Machine-learning estimates, not calculations

## P2_1/m zirconium triselenide (001)/Fm-3m lithium hydride (100)
surrogate r2SCAN+rVV10 results
work of separation: 0.41 J/m²

## P6/mmm BaAg5(10-10)/Pbcm lead(II) oxide (100)
surrogate r2SCAN+rVV10 results
remark: this method failed a lab check: work of separation
work of separation: 0.56 J/m²

## P6_3/mmc titanium(10-10)/Pm-3m HoRh(100)
surrogate r2SCAN+rVV10 results
work of separation: 4.67 J/m²

## P-6m2 molybdenum phosphide (10-10)/Pm-3m MgAu(111)
surrogate r2SCAN+rVV10 results
work of separation: 1.84 J/m²

## Fm-3m Cu(100) on Fm-3m SrSe(100)
surrogate r2SCAN+rVV10 results
remark: this method failed a lab check: work of separation
work of separation: 0.91 J/m²

## I4/mmm titanium trialuminide (001)/P4_2/nmc hafnium oxide (100)
surrogate r2SCAN+rVV10 results
remark: this method failed a lab check: work of separation
work of separation: 1.67 J/m²

## Fm-3m Co(111) on Cmcm ScGe2(001)
surrogate r2SCAN+rVV10 results
work of separation: 3.19 J/m²

## Fm-3m Pd(110) on R-3m TlSbTe2(10-14)
surrogate r2SCAN+rVV10 results
remark: this method failed a lab check: work of separation
work of separation: 2.63 J/m²

## Fm-3m lead(100)/P-3m1 lanthanum oxide (0001)
surrogate r2SCAN+rVV10 results
remark: this method failed a lab check: work of separation
work of separation: 0.44 J/m²

## R-3m molybdenum diboride (10-11)/P6_3/mmc SrIn2P2(0001)
surrogate r2SCAN+rVV10 results
remark: this method failed a lab check: work of separation
work of separation: 2.37 J/m²

## P6_3/mmc zirconium(10-11)/Pm-3m cesium chloride (110)
surrogate r2SCAN+rVV10 results
remark: this method failed a lab check: work of separation
work of separation: 0.83 J/m²

## P6_3mc cadmium selenide (11-20)/R-3m MgAl2Se4(0001)
surrogate r2SCAN+rVV10 results
work of separation: 0.21 J/m²

## Pnma TiB(001) on F-43m BN(110)
surrogate r2SCAN+rVV10 results
remark: this method failed a lab check: work of separation
work of separation: 2.09 J/m²

## Pm-3m cesium auride (110)/I-42d copper aluminum ditelluride (110)
surrogate r2SCAN+rVV10 results
work of separation: 0.73 J/m²

## P6_3/mmc strontium(0001)/Fm-3m silver(111)
surrogate r2SCAN+rVV10 results
work of separation: 1.62 J/m²

## Sn(100) on BeAl2O4(100) (olivine structure)
surrogate r2SCAN+rVV10 results
remark: this method failed a lab check: a work of adhesion's change between two substrates
work of separation: 0.94 J/m²

## Pbam Ru5Si3(110)/Fm-3m lead telluride (110)
surrogate r2SCAN+rVV10 results
remark: this method failed a lab check: work of separation
work of separation: 1.92 J/m²

## Pca2_1 hafnium oxide (110)/P-31m lead metaantimonate (10-11)
surrogate r2SCAN+rVV10 results
work of separation: 1.77 J/m²

## I4_1/amd tin(100)/C2/m CuAl(10-1)
surrogate r2SCAN+rVV10 results
work of separation: 1.57 J/m²

## Pm-3m MgAu(100)/P4/mmm CoPt(100)
surrogate r2SCAN+rVV10 results
work of separation: 3.62 J/m²

## Pm-3m CoAl(110) on F-43m InP(100)
surrogate r2SCAN+rVV10 results
remark: this method failed a lab check: work of separation
work of separation: 2.47 J/m²

## Fm-3m PbS(100) on Fm-3m CaS(100)
surrogate r2SCAN+rVV10 results
work of separation: 0.95 J/m²

## Fdd2 Y3Ge5(010)/Fm-3m thorium mononitride (100)
surrogate r2SCAN+rVV10 results
work of separation: 1.62 J/m²

## Pm-3m BaMoO3(100)/P4/mmm CuAu(101)
surrogate r2SCAN+rVV10 results
work of separation: 1.63 J/m²